{"formula": "amorphous Hf0.75Ta0.13Zr0.12O2.065", "xc": "ML-r2SCAN with HSE06's shift", "remark": "a learned potential made the glass; this method failed a lab check", "predicted Tauc band gap [eV]": 5.0}
{"formula": "rhombohedral SmScS2", "sg": "R-3m, No. 166", "case": "(0001)-oriented surface", "xc": "ML-r2SCAN", "surface energy per unit area [J/m²]": 1.3}
{"formula": "amorphous Ti0.41N0.1H0.49 (2.498 g/cm3)", "xc": "ML-r2SCAN+rVV10", "remark": "a learned potential made the glass", "E [GPa]": 206}
{"formula": "triclinic FeNbF6", "sg": "P-1, No. 2", "xc": "ML-r2SCAN+U and HSE06", "high-frequency dielectric constant": 2.4}
{"formula": "LaRe2SnP", "sg": "P4/nmm", "xc": "ML-HSE06", "predicted band-gap energy [eV]": 0.0}
{"formula": "orthorhombic Ca6Ir2Au", "sg": "Immm, No. 71", "case": "neutral gold vacancy, in the gold-rich limit", "xc": "ML-r2SCAN", "ΔEf [eV]": 1.9}
{"formula": "Ag2MgGeO4", "sg": "I-4", "case": "N on O's site", "xc": "ML-r2SCAN with HSE06 band edges", "remark": "further charges may be stable", "charge-state transition level (-/0) referenced to the VBM [eV]": 1.9}
{"formula": "monoclinic MnGeO4", "sg": "P2_1/c, No. 14", "case": "oxygen vacancy", "xc": "ML-r2SCAN with HSE06 band edges", "remark": "further charges may be stable", "charge-state transition level (0/+) referenced to the VBM [eV]": 1.9}
{"formula": "ScRe", "sg": "Pm-3m", "xc": "ML-r2SCAN", "plasma frequency ωp [eV]": 7.3}
{"formula": "triclinic Mg4ZrN4", "sg": "P-1, No. 2", "case": "tantalum dopant on a zirconium site, at the defect's most favorable μ limit", "xc": "ML-r2SCAN with HSE06 band edges", "remark": "further charges may be stable", "formation energy ΔEf with the Fermi level at the center of the bandgap [eV]": -1.2}
{"formula": "monoclinic AlIn2GaSi2O10", "sg": "Cc, No. 9", "xc": "ML-HSE06", "low-frequency dielectric constant": 9}
{"formula": "tetragonal CaRh2Cu4", "sg": "I4/mmm, No. 139", "xc": "ML-r2SCAN", "bulk modulus [GPa]": 137}
{"formula": "orthorhombic YNbN2", "sg": "Pnma, No. 62", "case": "neutral yttrium vacancy, in the yttrium-rich limit", "xc": "ML-r2SCAN", "ΔEf [eV]": 4.4}
{"formula": "orthorhombic Ti3Ni4Ge2Sn2", "sg": "Immm, No. 71", "xc": "ML-r2SCAN", "formation energy from the elements [eV per atom]": -0.5}
{"formula": "trigonal ZrSe2(0001) covered by cubic TbHg(100)", "xc": "ML-r2SCAN+rVV10 with HSE06 band edges", "remark": "this method failed a lab check; 4f levels left out", "electron Schottky barrier [eV]": 0.1}
{"formula": "Fm-3m ZrO2(110) on P21/c TaON(11-1)", "xc": "ML-r2SCAN+rVV10", "remark": "this method failed a lab check", "work of separation [J/m²]": 2.0}
{"formula": "GaAs/Zn0.75Mg0.25S0.5Se0.5 on GaAs(001)", "xc": "ML-HSE06+SOC", "remark": "this method failed a lab check", "valence-band edge of GaAs above that of Zn0.75Mg0.25S0.5Se0.5 [eV]": 1.4}
{"formula": "film of MoSi2-type TaNi2(110) on TiO2(101) [I4_1/amd]", "xc": "ML-r2SCAN+rVV10", "remark": "this method failed a lab check", "work of separation [J/m²]": 1.8}
{"formula": "monoclinic HgBe7Te8", "sg": "C2, No. 5", "xc": "ML-G0W0 with spin-orbit coupling", "predicted band-gap energy [eV]": 2.6}
{"formula": "amorphous Ge0.17Se0.27S0.56", "xc": "an ML model of a learned potential", "density ρ [g cm⁻³]": 2.8}
{"formula": "tetragonal Hf4NiIr", "sg": "I422, No. 97", "xc": "ML-r2SCAN", "plasma frequency ωp [eV]": 2.7}
{"formula": "triclinic BaAg2TiSe3S", "sg": "P1, No. 1", "xc": "ML-r2SCAN+rVV10", "mh [m0]": 0.4}
{"formula": "FeV3N4", "sg": "P4/mmm", "xc": "ML-r2SCAN", "shear modulus [GPa]": 179}
{"formula": "YCrSe3", "sg": "P21/m", "xc": "ML-r2SCAN+rVV10", "CBM effective mass [m0]": 0.8}
{"formula": "Hf3ZnRuAlN", "sg": "F-43m", "case": "(100) surface", "xc": "ML-r2SCAN", "surface energy per unit area [J/m²]": 2.2}
{"formula": "In0.125Al0.4375Ga0.4375As/In0.5Al0.1875Ga0.3125As0.8125P0.1875 heterojunction, coherently strained to (001)-oriented AlAs0.875Sb0.125", "xc": "ML-HSE06+SOC", "remark": "this method failed a lab check", "valence-band edge of In0.125Al0.4375Ga0.4375As above that of In0.5Al0.1875Ga0.3125As0.8125P0.1875 [eV]": -0.1}
{"formula": "amorphous Ga0.54Al0.35Zr0.11O1.555", "xc": "ML-r2SCAN", "remark": "a learned potential made the glass", "εs": 12}
{"formula": "orthorhombic RaNb2O6", "sg": "Pbam, No. 55", "xc": "ML-r2SCAN", "mh [m0]": 2.4}
{"formula": "triclinic K4CaP14", "sg": "P1, No. 1", "xc": "ML-r2SCAN+rVV10", "isotope-pure κph at T = 300 K, averaged over directions (BTE, r2SCAN) [W/(m·K)]": 0.3}
{"formula": "hexagonal copper(I) gallium oxide", "sg": "P6_3/mmc, No. 194", "xc": "ML-HSE06", "high-frequency dielectric constant": 4.7}
{"formula": "Fm-3m Ag(111) on R-3m Ba3Nb2O8(0001)", "xc": "ML-r2SCAN+rVV10 with HSE06 band edges", "remark": "this method failed a lab check", "electron Schottky barrier [eV]": 3.4}
{"formula": "Mo", "sg": "Im-3m", "case": "dilute Al solute", "xc": "ML-r2SCAN", "enthalpy of dissolution of the solute from its elemental form [eV]": -0.7}